Surrogate-model predictions

compound	theory	remark	ideal work of separation (W_sep) [J/m2]
BaAg5(10-10) deposited on V2AlC(10-10)	estimated r²SCAN+rVV10	-	1.64
MgMoN2(10-12) deposited on PbZrO3(001)	estimated r²SCAN+rVV10	-	2.06
Ag(111) deposited on Nb3Te(111)	estimated r²SCAN+rVV10	-	2.46
TiTe2(0001) deposited on MgAu(100)	estimated r²SCAN+rVV10	-	1.24
PtTe2(0001) deposited on TaB2(10-12)	estimated r²SCAN+rVV10	-	1.58
Nb3Pt(110) deposited on rhombohedral GeTe(11-20)	estimated r²SCAN+rVV10	this method failed a lab check: work of separation	3.2
F-43m ZnSe(110) on P21/m HfS3(001)	estimated r²SCAN+rVV10	-	0.2
Fe3Al2Si4(010) deposited on Cu(100)	estimated r²SCAN+rVV10	-	3.16